Machine-learning estimates, not calculations

## Re (101̄0) [P6₃/mmc] on top of MgAg (111) [Pm3̄m]
estimated r²SCAN+rVV10 results
separation work: 2.89 J/m^2